Machine-learning estimates, not calculations

The Se(O)–N(O) complex in monoclinic hafnia was studied in ML-HSE06, where its binding energy (N(O)⁻ + Se(O)²⁺ → (N(O)-Se(O))⁺, > 0 is attractive) equals 1.85 eV.